Th2ZnSb4 (P-4m2) | ML-r2SCAN+rVV10 | elastic constant C12: 63 GPa
amorphous Zr51La26B23 oxynitride with 22% N | ML-r2SCAN+rVV10 (remark: a learned potential made the glass) | average cation coordination number: 5.75
YIn3O6 (P2_1/c), (010) face | ML-r2SCAN+U | predicted band gap energy at the crystal face: 1.67 eV
KIn2Bi2SbF18 (P2_1/c) | ML-r²SCAN | highest Γ-point LO phonon wavenumber: 635 cm-1
IrPdZn6 (Pmm2) | ML-r²SCAN | cohesive energy per atom: 2.80 eV/atom
Fr12Sr4CaZn7F36 (P-3m1) | ML-r2SCAN shifted to the HSE06 gap | refractive index at 589 nm (E ⊥ c): 1.57
MgGa2TiN4 (I-42m), T/K = 300 | ML-r²SCAN | percentage contribution of four-phonon processes to the scattering of heat-carrying phonons: 2.18
Cs2LiBN2 (C2/m) | ML-r²SCAN | splitting between the lowest and second-lowest conduction bands: 0.35 eV
ZnZr9In2 (P4/mmm) | ML-r²SCAN | Poisson's ratio ν: 0.275
MgGa2Se4 (I-4) | ML-r2SCAN+rVV10 shifted to the HSE06 gap | linear absorption coefficient (direct transitions, 589 nm): 0.0 per μm
CuAuB2O4 (P-6m2), T/K = 300 | ML-r²SCAN | mode-heat-capacity-weighted average anharmonic linewidth as a percentage of frequency: 2.24
RbNaLi2Cl4 (R-3) | ML-r2SCAN+rVV10 shifted to the HSE06 gap | linear absorption coefficient (direct transitions, 589 nm): 0.0 per μm
Sr2CaIn2Bi2P6 (P2_1), T/K = 300 | ML-r²SCAN | frequency ω at which the normalized cumulative κL reaches 50%: 34.2 cm-1
La2Cu2Y3 (C2/m) | ML-r²SCAN | localised surface plasmon Q factor (−ε1/ε2) for 633 nm light: 0.37
V2CrBr12 (C2/m) | ML-r2SCAN+U+rVV10 shifted to the HSE06 gap | long-wavelength refractive index: 2.60
Ag2MgSnS4 (I-4), Al on Sn's site, in the growth that favours it most | ML-r2SCAN with HSE06 band edges (remark: further charges may be stable) | E_f(q = 0, EF = E_VBM): 1.18 eV